Approximate values from a learned model for known or invented materials (not calculations).

Within ML-r2SCAN+rVV10 with HSE06 band edges, a BaSi2O5(100) [Pnma]/Na3As(0001) [P63/mmc] stack is found to have a valence band step from the substrate to the film of -4.30 eV.
Within ML-r2SCAN+rVV10 with HSE06 band edges, R-3 In6WO12(0001) on Pm-3m Sr3BiN(110) is found to have a valence band step from the substrate to the film of -3.95 eV.
Within ML-r2SCAN+rVV10 with HSE06 band edges, P3121 Te(10-10) on P-3m1 BaMg2Sb2(0001) is found to have a valence band step from the substrate to the film of -0.05 eV.
a CrBr3(0001) [R-3]/ZrO2(101) [P42/nmc] stack was studied in ML-r2SCAN+rVV10 with HSE06 band edges, where its valence band step from the substrate to the film equals 0.44 eV.
a Ga2AsP(001) [P-4m2] [zincblende (100)]/SiO2(01-11) [P3221] stack was studied in ML-r2SCAN+rVV10 with HSE06 band edges, where its valence band step from the substrate to the film equals 3.75 eV.
Amm2 BaTiO3(100) on R-3m NaErS2(10-14) was studied in ML-r2SCAN+rVV10 with HSE06 band edges (remark: 4f levels left out), where its valence band step from the substrate to the film equals -1.99 eV.
Within ML-r2SCAN+rVV10 with HSE06 band edges, Fm-3m KBr(100) on F-43m InP(110) is found to have a valence band step from the substrate to the film of -2.13 eV.
F-43m AlAs(100) on Pm-3m SrTiO3(110), fit 3 was studied in ML-r2SCAN+rVV10 with HSE06 band edges, where its valence band step from the substrate to the film equals 2.83 eV.
a CsCl(110) [Pm-3m]/CaZrO3(001) [Pnma] stack was studied in ML-r2SCAN+rVV10 with HSE06 band edges, where its valence band step from the substrate to the film equals -1.07 eV.
an AlF3(10-14) [R-3c]/P(010) [Cmce] stack was studied in ML-r2SCAN+rVV10 with HSE06 band edges, where its valence band step from the substrate to the film equals -7.25 eV.
a LiI(110) [Fm-3m]/Si3Ge(112) [P-4m2] [diamond structure (110)] stack was studied in ML-r2SCAN+rVV10 with HSE06 band edges, where its valence band step from the substrate to the film equals -2.06 eV.
a HgCdTe2(001) [P-4m2] [zincblende (100)]/Sr2TiO4(001) [I4/mmm] stack was studied in ML-r2SCAN+rVV10 with HSE06 band edges, where its valence band step from the substrate to the film equals 1.36 eV.
a BN(110) [F-43m]/Si2CN4(100) [Aea2] stack was studied in ML-r2SCAN+rVV10 with HSE06 band edges, where its valence band step from the substrate to the film equals -0.03 eV.
a NaN3(01-12) [R-3m]/ZnO(10-10) [P63mc] stack was studied in ML-r2SCAN+rVV10 with HSE06 band edges, where its valence band step from the substrate to the film equals -0.20 eV.
Within ML-r2SCAN+rVV10 with HSE06 band edges, Fm-3m SnTe(100) on Fm-3m KI(100) is found to have a valence band step from the substrate to the film of 2.52 eV.
Within ML-r2SCAN+rVV10 with HSE06 band edges, a KDyS2(10-14) [R-3m]/MoTe2(0001) [P63/mmc] stack (remark: 4f levels left out) is found to have a valence band step from the substrate to the film of -0.40 eV.
a CsH(100) [Fm-3m]/ZnAl2S4(111) [Fd-3m] stack was studied in ML-r2SCAN+rVV10 with HSE06 band edges, where its valence band step from the substrate to the film equals 0.65 eV.
a Ge2ON2(100) [Cmc21]/ZnS(100) [F-43m] stack was studied in ML-r2SCAN+rVV10 with HSE06 band edges, where its valence band step from the substrate to the film equals -0.96 eV.
Within ML-r2SCAN+rVV10 with HSE06 band edges, an AlF3(0001) [R-3c]/CoAl2O4(100) [Fd-3m] stack is found to have a valence band step from the substrate to the film of -4.42 eV.
Within ML-r2SCAN+rVV10 with HSE06 band edges, a BaCu2Se2(100) [Pnma]/InGaSb2(112) [P-4m2] [zincblende (110)] stack is found to have a valence band step from the substrate to the film of -0.61 eV.
a Cs2SnCl6(111) [Fm-3m]/PbTiO3(100) [P4mm] stack was studied in ML-r2SCAN+rVV10 with HSE06 band edges, where its valence band step from the substrate to the film equals -2.39 eV.
Within ML-r2SCAN+rVV10 with HSE06 band edges, P42/mnm MgF2(101) on P212121 P2O5(100) is found to have a valence band step from the substrate to the film of -0.02 eV.
a BaWO4(101) [I41/a]/SrBi2O4(100) [C2/m] stack was studied in ML-r2SCAN+rVV10 with HSE06 band edges, where its valence band step from the substrate to the film equals -1.40 eV.
Within ML-r2SCAN+rVV10 with HSE06 band edges, a CsPbCl3(110) [Pm-3m]/MgS(100) [Fm-3m] stack is found to have a valence band step from the substrate to the film of 0.33 eV.